Machine-learning estimates, not calculations

Formula, Case, Theory, Binding energy associated with W_Ge(0) + Na_i(+1) + e⁻ → W_Ge–Na_i(0) [eV]
zinc-blende SiGe, "single W atom replacing Ge next to interstitial Na, an ordered alloy", ML-estimated HSE06, 0.4